Calculated results with some random noise added

{"formula": "monoclinic hafnium dioxide", "sg": "P21/c", "case": "calcium substituting for hafnium adjacent to strontium substituting for hafnium", "xc": "approximate HSE06", "remark": "the host may rearrange around Ca_Hf–Sr_Hf(-2); the host may rearrange around Ca_Hf(0)", "pairing energy ((Ca_Hf-Sr_Hf) (q = -2) from Ca_Hf (q = 0) + Sr_Hf (q = -2), positive if bound) [eV]": 1.02}
{"formula": "HZO (HfZrO4)", "sg": "Pc", "case": "carbon substituting for oxygen adjacent to gallium substituting for hafnium, an ordered alloy", "xc": "approximate HSE06", "pairing energy ((C_O-Ga_Hf) (q = -3) from C_O (q = -2) + Ga_Hf (q = -1), positive if bound) [eV]": 0.29}
{"formula": "wurtzite GaN", "sg": "P63mc", "case": "Fe on Ga's site next to S on N's site", "xc": "approximate HSE06", "pairing energy ((Fe_Ga-S_N) (q = +1) from Fe_Ga (q = 0) + S_N (q = +1), positive if bound) [eV]": -0.04}